Machine-learning estimates, not calculations

Crystal & Theory & Remark & W$_{sep}$ [J/m^2] \\
\hline
cubic TiIr$_{3}$(111)/C15 MgCu$_{2}$(110) interface & ML-estimated r²SCAN+rVV10 & - & 3.79 \\
Ca(001) on GaN(10−10) (wurtzite structure) & ML-estimated r²SCAN+rVV10 & this method failed its lab check & 2.01 \\
bcc Ta(110)/cubic SrS(100) interface & ML-estimated r²SCAN+rVV10 & this method failed a lab check: work of separation & 1.19 \\
rhombohedral Bi$_{3}$Se$_{4}$(0001)/cubic MgAg(100) interface & ML-estimated r²SCAN+rVV10 & - & 1.81 \\
hexagonal PtSb(10$\bar{1}$0)/orthorhombic LaScO$_{3}$(100) interface & ML-estimated r²SCAN+rVV10 & this method failed a lab check: work of separation & 0.73 \\
P2/c YTaO4(010) on Pnma ScAlO3(001) & ML-estimated r²SCAN+rVV10 & - & 1.56 \\
hexagonal Zr(0001)/cubic PbSe(100) interface & ML-estimated r²SCAN+rVV10 & this method failed a lab check: work of separation & 2.54 \\
tetragonal CdGeAs$_{2}$(100)/tetragonal AgIn$_{5}$Se$_{8}$(001) interface & ML-estimated r²SCAN+rVV10 & - & 0.45 \\
Ni$_{2}$B(112)–Zn(0001) interface & ML-estimated r²SCAN+rVV10 & this method has passed no lab check, and failed one on pairs that react & 3.11 \\
hexagonal Co(10$\bar{1}$1)/tetragonal AlInAs$_{2}$(001) [zincblende (100)] interface & ML-estimated r²SCAN+rVV10 & this method failed a lab check: work of separation & 1.75 \\
orthorhombic HfSi(210)/cubic AuZn(100) interface & ML-estimated r²SCAN+rVV10 & - & 2.25 \\
cubic ZrRu(110)/B20 PdGa(100) interface & ML-estimated r²SCAN+rVV10 & - & 3.21 \\
α-V$_{3}$S(110)/cubic YPd$_{3}$(110) interface & ML-estimated r²SCAN+rVV10 & - & 2.91 \\
P4/mmm FePt(101) on Pmmn RuB2(100) & ML-estimated r²SCAN+rVV10 & - & 3.88 \\
NaTl-type LiGa(111)/orthorhombic MgB$_{4}$(100) interface & ML-estimated r²SCAN+rVV10 & this method failed a lab check: work of separation & 1.64 \\
rock-salt TbAs(100)/cubic C(100) interface & ML-estimated r²SCAN+rVV10 & this method failed a lab check: work of separation & 2.74 \\
Pm-3m FeCo(110) on R-3m KYS2(10-14) & ML-estimated r²SCAN+rVV10 & this method failed a lab check: work of separation & 1.15 \\
hexagonal Pt$_{2}$Ge(10$\bar{1}$0)/A15 Cr$_{3}$Si(100) interface & ML-estimated r²SCAN+rVV10 & - & 4.27 \\
R-3m PtTe(0001) on Immm Nb3B4(001) & ML-estimated r²SCAN+rVV10 & - & 2.32 \\
rutile RuO$_{2}$(110)/hexagonal AlB$_{2}$(10$\bar{1}$2) interface & ML-estimated r²SCAN+rVV10 & - & 4.22 \\
cubic TiRu(110)/cubic MgPd(111) interface & ML-estimated r²SCAN+rVV10 & - & 3.38 \\
rhombohedral MoB$_{2}$(10$\bar{1}$1)/tetragonal WSi$_{2}$(001) interface & ML-estimated r²SCAN+rVV10 & - & 3.89 \\
cubic HfC(100)/trigonal HfTe$_{2}$(0001) interface & ML-estimated r²SCAN+rVV10 & - & 0.67 \\
cubic Mg$_{2}$Sn(110)/tetragonal HgCdTe$_{2}$(112) [zincblende (110)] interface & ML-estimated r²SCAN+rVV10 & - & 1.15 \\
orthorhombic Cr$_{3}$C$_{2}$(001)/tetragonal Cu$_{2}$HgSiTe$_{4}$(001) interface & ML-estimated r²SCAN+rVV10 & this method failed a lab check: work of separation & 2.32 \\
Cmcm Hf3AlN(001) on Pm-3m NbIr3(111) & ML-estimated r²SCAN+rVV10 & - & 4.54 \\
cubic V$_{3}$Si(100)/fcc Ag(111) interface & ML-estimated r²SCAN+rVV10 & - & 2.48 \\
hexagonal Nb$_{2}$AlC(0001)/L12 VRh$_{3}$(100) interface & ML-estimated r²SCAN+rVV10 & - & 5.81 \\
cubic TbHg(100)/orthorhombic BaZnF$_{4}$(110) interface & ML-estimated r²SCAN+rVV10 & this method failed a lab check: work of separation & 1.9 \\
R-3m Y2C(0001) on Pbcn Mo2C(101) & ML-estimated r²SCAN+rVV10 & - & 3.23 \\
pyrochlore La$_{2}$Zr$_{2}$O$_{7}$(110)/cubic LaN(100) interface & ML-estimated r²SCAN+rVV10 & - & 1.18 \\
bcc W(110)/hexagonal WC(11$\bar{2}$0) interface & ML-estimated r²SCAN+rVV10 & - & 5.51 \\